Machine-learning estimates, not calculations

Compound & Method & Remark & Result \\
\hline
P6/mmm TaB2(0001) on P63/mmc Tc(10-10) & ML-predicted r2SCAN+rVV10 & - & separation work 5.52 J m⁻² \\
W$_{5}$Si$_{3}$(110) [I4/mcm] on a ScAlCO(01$\bar{1}$2) [R$\bar{3}$m] substrate & ML-predicted r2SCAN+rVV10 & this method failed a lab check: work of separation & separation work 1.9 J m⁻² \\
FePt(101) [P4/mmm] on an AgInTe$_{2}$(001) [I$\bar{4}$2d] substrate & ML-predicted r2SCAN+rVV10 & this method failed a lab check: work of separation & separation work 1.69 J m⁻² \\
PtCoO$_{2}$(11$\bar{2}$0) [R$\bar{3}$m] on a Zr(0001) [P6$_{3}$/mmc] substrate & ML-predicted r2SCAN+rVV10 & - & separation work 4.87 J m⁻² \\
NdTe(100) [Fm$\bar{3}$m] on a PdSb$_{2}$(100) [Pa$\bar{3}$] substrate & ML-predicted r2SCAN+rVV10 & - & separation work 1.28 J m⁻² \\
Ta$_{2}$Te$_{3}$(20$\bar{1}$) [C2/m] on a TaO$_{2}$(110) [P4$_{2}$/mnm] substrate & ML-predicted r2SCAN+rVV10 & - & separation work 0.41 J m⁻² \\
Fm-3m Ni(100) on Fm-3m Cu(111) & ML-predicted r2SCAN+rVV10 & - & separation work 3.86 J m⁻² \\
I4mm BaSrTi2O6(110) [perovskite (100)] on I41/a BaMoO4(001) & ML-predicted r2SCAN+rVV10 & - & separation work 1.15 J m⁻² \\
Fm-3m SrO(100) on P42/mcm AgTaF6(001) & ML-predicted r2SCAN+rVV10 & - & separation work 0.97 J m⁻² \\
SnSe$_{2}$(0001) [P$\bar{3}$m1] on a CuScO$_{2}$(10$\bar{1}$0) [P6$_{3}$/mmc] substrate & ML-predicted r2SCAN+rVV10 & - & separation work 0.37 J m⁻² \\
P6/mmm HfB2(10-11) on Fm-3m PrH2(110) & ML-predicted r2SCAN+rVV10 & - & separation work 1.7 J m⁻² \\
Li$_{2}$O(111) with a RuAl(110) overlayer & ML-predicted r2SCAN+rVV10 & this method failed a lab check: a work of adhesion's change between two substrates & ideal work of separation (W$_{sep}$) 0.72 J m⁻² \\
zinc blende-structured SiC(110) with a CuPd(110) overlayer & ML-predicted r2SCAN+rVV10 & this method failed its lab check & ideal work of separation (W$_{sep}$) 3.25 J m⁻² \\
I4/mcm CuAl2(110) on P3121 GeO2(10-11) & ML-predicted r2SCAN+rVV10 & this method failed a lab check: work of separation & separation work 2.13 J m⁻² \\
LaCu$_{2}$(0001) [P6/mmm] on an InAs(110) [F$\bar{4}$3m] substrate & ML-predicted r2SCAN+rVV10 & this method failed a lab check: work of separation & separation work 1.58 J m⁻² \\
I4/m Nb5Te4(110) on I4/mcm Nb5Ge3(211) & ML-predicted r2SCAN+rVV10 & - & separation work 1.61 J m⁻² \\
PrPt$_{2}$(110) [Fd$\bar{3}$m] on a B$_{6}$As(10$\bar{1}$1) [R$\bar{3}$m] substrate & ML-predicted r2SCAN+rVV10 & this method failed a lab check: work of separation & separation work 3.34 J m⁻² \\
TaN(10$\bar{1}$0) [P$\bar{6}$2m] on a Ta$_{6}$S(10$\bar{1}$) [C2/c] substrate & ML-predicted r2SCAN+rVV10 & - & separation work 3.99 J m⁻² \\
RuO$_{2}$(100) [P4$_{2}$/mnm] on a Mn$_{3}$Ga(001) [I4/mmm] substrate & ML-predicted r2SCAN+rVV10 & - & separation work 4.06 J m⁻² \\
Y$_{2}$BiO$_{2}$(001) [I4/mmm] on a MoO$_{2}$(100) [P4$_{2}$/mnm] substrate & ML-predicted r2SCAN+rVV10 & - & separation work 2.8 J m⁻² \\
TiSi$_{2}$(001) [Fddd] on a LaRh$_{2}$(111) [Fd$\bar{3}$m] substrate & ML-predicted r2SCAN+rVV10 & - & separation work 3.02 J m⁻² \\
Mo$_{2}$N(100) with an Y(0001) overlayer & ML-predicted r2SCAN+rVV10 & this method has passed no lab check, and failed one on pairs that react & ideal work of separation (W$_{sep}$) 2.91 J m⁻² \\
PdCoO$_{2}$(01$\bar{1}$2) with a Pb(111) overlayer & ML-predicted r2SCAN+rVV10 & this method has passed no lab check, and failed one on pairs that react & ideal work of separation (W$_{sep}$) 1.24 J m⁻² \\
Rb$_{2}$Se$_{3}$(110) [Cmc2$_{1}$] on a HfSe$_{2}$(0001) [P$\bar{3}$m1] substrate & ML-predicted r2SCAN+rVV10 & - & separation work 0.27 J m⁻² \\
Ta$_{2}$C(10$\bar{1}$0) [P$\bar{3}$m1] on a Mo$_{2}$C(010) [Pbcn] substrate & ML-predicted r2SCAN+rVV10 & - & separation work 5.5 J m⁻² \\
MgGeN$_{2}$(010) [Pna2$_{1}$] on a LaGaO$_{3}$(100) [Pnma] substrate & ML-predicted r2SCAN+rVV10 & - & separation work 1.73 J m⁻² \\
P63/mmc Sr(10-11) on R-3m RbNdSe2(10-11) & ML-predicted r2SCAN+rVV10 & this method failed a lab check: work of separation & separation work 0.74 J m⁻² \\
Ir$_{3}$Si(101) [I4/mcm] on a TiO$_{2}$(110) [P4$_{2}$/mnm] substrate & ML-predicted r2SCAN+rVV10 & this method failed a lab check: work of separation & separation work 1.09 J m⁻² \\
SrNbO$_{3}$(101) [Pnma] on a PbTiO$_{3}$(100) [P4mm] substrate & ML-predicted r2SCAN+rVV10 & this method failed a lab check: work of separation & separation work 3.13 J m⁻² \\
Hf$_{3}$Ge(110) [P4$_{2}$/n] on a W(110) [Im$\bar{3}$m] substrate & ML-predicted r2SCAN+rVV10 & - & separation work 5.05 J m⁻² \\
P63/mmc Ti3Al(10-10) on I4/mmm ZrH2(101) & ML-predicted r2SCAN+rVV10 & - & separation work 2.99 J m⁻² \\
Al(100) [Fm$\bar{3}$m] on an Ir(100) [Fm$\bar{3}$m] substrate & ML-predicted r2SCAN+rVV10 & - & separation work 6.5 J m⁻² \\